Estimated by a model fitted to DFT

Nb interstitial migration in gallium nitride (q=+4) was studied in ML-estimated r2SCAN, where its migration barrier equals 1.79 eV.
Nb interstitial migration in β-gallium oxide (q=+5) was studied in ML-r2SCAN, where its migration barrier equals 1.63 eV.
Within ML-r2SCAN, vanadium interstitial migration in germanium (q=0) is found to have a migration barrier of 0.93 eV.
Cd interstitial migration in monoclinic hafnium oxide (q=0) was studied in ML-estimated r2SCAN, where its migration barrier equals 2.17 eV.
Within ML-r2SCAN, Ga migration by the interstitial mechanism in Cu2O (Pn-3m) (cuprite, charge +3) is found to have a migration barrier of 0.55 eV.
Within ML-estimated r2SCAN, V_O-mediated Br_O diffusion in wurtzite beryllium oxide (q=+3) is found to have a migration barrier of 3.33 eV.
Cd migration by the vacancy mechanism in SiC (F-43m) (3C, on C's site, paired with a vacancy of C, charge -1) was studied in ML-predicted HSE06, where its migration barrier equals 5.43 eV.
W interstitial migration in zinc telluride (q=0) was studied in ML-estimated HSE06, where its migration barrier equals 1.26 eV.
V_O-mediated Cl_O diffusion in magnesium oxide (q=+1) was studied in estimated r2SCAN, where its migration barrier equals 4.81 eV.
Within surrogate r2SCAN, Ta interstitial migration in fluorite-type calcium fluoride (q=+2) is found to have a migration barrier of 2.23 eV.
Mo interstitial migration in bixbyite scandium oxide (q=+4) was studied in ML-estimated r2SCAN, where its migration barrier equals 2.11 eV.
Nb interstitial migration in zinc-blende boron nitride (q=+3) was studied in ML-HSE06, where its migration barrier equals 2.13 eV.